Source of all values: a machine-learned model estimating the named method's output, not calculations or measurements. Some random noise has been added.

What does ML-DFT-HSE06 give for the pair dissociation energy (energy needed to split the neutral pair into isolated neutral defects) of Fe occupying one W site next to one Pd atom adsorbed on the sheet in ML WSe₂? 2.06 eV.
Our ML-DFT-HSE06 estimate of the binding energy (positive if they attract) (between neutral defects) for a La–Sn defect pair (La_Ca–Sn_Ca) in CaF2 (Fm-3m, #225) is about 1.7 eV.
In this work, the binding energy (positive if they attract) (between neutral defects) for a nearest-neighbor Zn(C)–Sn(C) pair in cubic diamond (C) at the ML-DFT-HSE06 level is 2.1 eV.
The ML-DFT-HSE06 functional places the binding energy (positive if they attract) (between neutral defects) for the complex formed by Co on the Hf site and vanadium at an interstitial site in monoclinic HfO2 (P21/c, No. 14) at about 6.51 eV.
